# Output of a DFT surrogate for known or invented materials (not calculations)

Within ML-r²SCAN shifted to the HSE06 gap, RbBaPO4 (P21/m) is found to have a refractive index at 589 nm of 1.6.